Surrogate-model predictions for known or invented materials (not calculations).

Calculations on crystalline Ti₃Hf deposited on a-HfO₂, with 7 O/nm² at the interface with ML-r2SCAN (remark: a learned potential made the glass; this method failed a lab check) yield an effective workfunction Φ_eff of 3.61 eV. With ML-r²SCAN+rVV10, we obtain for amorphous Si69B10C12N9 at 2.131 g/cm³ (remark: a learned potential made the glass) a ΔE_f of 0.20 eV per atom.